Estimated by a model fitted to DFT

PrMg(110) with an YNi2(110) overlayer by surrogate r2SCAN+rVV10 → work of separation W_sep 2.81 J/m2
PdSb2(110) with an AuZn(100) overlayer by surrogate r2SCAN+rVV10 → work of separation W_sep 1.88 J/m2